{"compound": "AlGe2As", "space_group": "I-42d, #122", "method": "ML-HSEsol, of the electrons alone, at long wavelengths", "birefringence Δn": 0.028}
{"compound": "Na2HgGeSe4", "space_group": "I-4, #82", "system": "at 300 kelvin", "method": "ML-r²SCAN+rVV10", "ρc_v [MJ/(m³ K)]": 1.39}
{"compound": "Y8Ru3Rh2Au", "space_group": "P-1, #2", "method": "ML-r2SCAN meta-GGA", "T_Debye [K]": 233}
{"compound": "Gd3AmO6", "space_group": "C2/m", "method": "ML-r2SCAN meta-GGA", "cohesion energy [eV per atom]": 6.71}
{"compound": "Ag2AuCrCl8", "space_group": "P-1, #2", "method": "ML-r²SCAN+rVV10", "separation of the two highest valence bands in the VBM spin channel [eV]": 0.094}
{"compound": "Sn3C", "space_group": "P-3, #147", "method": "ML-r2SCAN meta-GGA", "calculated density [g/cm^3]": 5.61}
{"compound": "SrAs2Ni4Ag2", "space_group": "C2/m, #12", "method": "ML-r2SCAN meta-GGA", "cohesion energy [eV per atom]": 3.82}
{"compound": "RaAg2SiS4", "space_group": "I222, #23", "system": "neutral Si vacancy, Si-rich", "method": "ML-r²SCAN+rVV10", "change in net magnetic moment [μ_B]": 0.02}
{"compound": "Sc2Mo2B3", "space_group": "C2/m", "method": "ML-r2SCAN meta-GGA", "volume-normalised absorption cross-section of a small spherical particle in water over 400–700 nm [μm²/μm³]": 12.4}
{"compound": "CaSO4", "space_group": "Cmce, #64", "system": "at 300 kelvin", "method": "ML-r2SCAN meta-GGA", "specific-heat-weighted anharmonic phonon linewidth in percent of frequency": 2.12}
{"compound": "EuCo2CuP3", "space_group": "P31m", "method": "ML-r2SCAN meta-GGA", "elastic tensor component C13 [GPa]": 59}
{"compound": "ordered Sr5Sb3.2As4.8", "space_group": "C2, #5", "method": "ML-r²SCAN+rVV10", "T_Debye [K]": 232}
{"compound": "one-third collapsed orthorhombic SrNi2P2", "method": "ML-r2SCAN meta-GGA", "elastic tensor component C44 [GPa]": 39.0}
{"compound": "RaCuGe4O10", "space_group": "P4/ncc", "method": "ML-r2SCAN meta-GGA", "Young's modulus of elasticity [GPa]": 80}
{"compound": "Ag2Cr8Zn", "space_group": "P4/mmm, #123", "method": "ML-r2SCAN meta-GGA", "ε2^inter(2 eV)": 21.8}
{"compound": "TaZnSiB2Rh", "space_group": "Cmcm, #63", "method": "ML-r2SCAN meta-GGA", "volume-normalised absorption cross-section of a small spherical particle in water over 400–700 nm [μm²/μm³]": 10.4}